Surrogate-model predictions

Q: What does estimated r2SCAN+rVV10 give for an α-Ga(111)/tetragonal Ti5Te4(100) junction?
A: The interface separation energy is 0.8 J/m2.

Q: What does estimated r2SCAN+rVV10 give for a rhombohedral Bi(0001)/tetragonal CoSn2(110) junction?
A: The interface separation energy is 0.81 J/m2.

Q: What does estimated r2SCAN+rVV10 give for Co(0001) on O-ended PtCoO2(0001) (delafossite structure) (remark: this method has passed no lab check, and failed one on pairs that react)?
A: The work of interfacial separation per unit area is 3.39 J/m2.

Q: What does estimated r2SCAN+rVV10 give for a cubic ZrOS(110)/cubic ScAuSn(110) junction?
A: The interface separation energy is 1.37 J/m2.